These calculated values have been blurred a little, so none is exact

ferroelectric orthorhombic HfO2, La on Hf's site next to a vacancy of O; approximate HSE06; -1/-3 charge-state transition energy above the VBM: 5.48 eV
monoclinic ZrO2 in P21/c, C occupying one O site next to C substituting for O; approximate HSE06 (remark: C_O–C_O(+6) may not be converged; a level of C_O–C_O may be missing); complex binding energy for total charge +6: 2.44 eV
θ-Al2O3, Hf on Al's site next to Mg on Al's site; approximate HSE06; binding energy (positive if they attract) (Hf_Al(-1) + Mg_Al(-1) → Hf_Al–Mg_Al(-2)): 0.37 eV
hexagonal GaN, Ca_Ga-Ga_i pair; approximate HSE06; neutral complex dissociation energy: 3.48 eV